- Ir2Ni5MgYb (No. 6): ML-DFT-r2SCAN atomization energy per atom 4.9 eV per atom
- CuZr2Nd (No. 123): ML-DFT-r2SCAN atomization energy per atom 4.8 eV per atom
- Rh12Ru3Ir5Fe8 (No. 65): ML-DFT-r2SCAN atomization energy per atom 5.7 eV per atom
- BaSc8As4S6 (P2/m): ML-DFT-r2SCAN atomization energy per atom 5.3 eV per atom
- Ta4Cu2N (Fd-3m): ML-DFT-r2SCAN atomization energy per atom 6.8 eV per atom
- Ga6ZnCa (No. 123): ML-DFT-r2SCAN atomization energy per atom 2.8 eV per atom
- Pd5Ce3Ge (No. 33): ML-DFT-r2SCAN atomization energy per atom 4.9 eV per atom
- Hg4Be7MgTe8S4 (No. 52): ML-r²SCAN+rVV10 atomization energy per atom 3.2 eV per atom